These calculated values have been blurred a little, so none is exact.

The approximate HSE06 hybrid DFT result for the E_bind for neutral defects (energy cost of separating the pair) of Ca on Al's site next to Ti on Al's site in α-Al2O3 (R-3c) is 3.5 eV.
For the bulk-to-site segregation energy for Sn for Ge in plane 1 (site 3, with 1 Ti, 2 Ge and 1 Si as neighbours) at a contact of amorphous Ti0.33(Si,Ge)0.67 on Si0.5Ge0.5, sample 2, the approximate HSE06 (VASP, unrelaxed, k points: 2, spin orbit: False) value is about -0.5 eV.
Checked the approximate HSE06 hybrid DFT E_bind for neutral defects (energy cost of separating the pair) for a fluorine–silicon defect pair (FO–SiGa) in monoclinic InGaZnO4 (P2/m, ordered mixed crystal) and got -0.20 eV.
Applied to a nitrogen–vacancy defect pair (NO–VO) in alpha-Al2O3, approximate PBE0 gives the E_bind for N(O)²⁺ + v(O)²⁺ → (N(O)–v(O))⁴⁺ (energy cost of separating the pair) as -0.49 eV.
Within approximate r2SCAN+rVV10 with HSE06 band edges, the electron barrier from SbI3 into GaS for a GaS/SbI3 heterobilayer comes to 0.50 eV.
Estimated upper bound for the barrier height of long-range 3-D migration for In migration by the vacancy mechanism in AlN (P63mc, wurtzite, on Al's site, paired with a vacancy of Al, charge -3) (approximate r2SCAN meta-GGA): 2.79 eV.
The table lists the approximate r2SCAN meta-GGA segregation energy E_seg from the In0.5Al0.5As interior for O incorporated on As or P sites at the In0.5Al0.5As/InP(001) heterojunction interface (incorporated dose: 1.43x10^14 at/cm2) as 0.4 eV.
For Te in the Ag matrix (T = 800 K), the approximate r2SCAN meta-GGA grain-boundary segregation free energy ΔG_seg is -0.42 eV.
The table lists the approximate r2SCAN meta-GGA upper bound for the barrier height of long-range 3-D migration for F migration by the vacancy mechanism in ZrO2 (P21/c, monoclinic, on O's site, paired with a vacancy of O, charge +1) as about 3.0 eV.
Within approximate r2SCAN+rVV10 with HSE06 band edges, the hole barrier from Bi2Al4O9 into Ca3PN for orthorhombic Bi2Al4O9 (100) deposited on cubic Ca3PN (110) comes to -2.46 eV.
Approximate r2SCAN (VASP, relaxed) bulk-to-site segregation energy for the gallium dopant replacing silicon at site 4 of atomic plane 4 (coordinated by 4 Si) at the interface between silicon and amorphous Ti0.50Si0.50, sample 7: -0.36 eV.
Based on approximate r2SCAN meta-GGA, the E_bind for Zr(Sc)⁺ + v(O)⁰ → (Zr(Sc)–v(O))⁺ (energy cost of separating the pair) for a zirconium–vacancy defect pair (ZrSc–VO) in bixbyite Sc2O3 is estimated at about 0.38 eV.
The (-/2-) charge transition level above the VBM that approximate PBE0 assigns to a phosphorus–titanium defect pair (PSi–TiHf) in hafnon (HfSiO4) is about 6.54 eV.
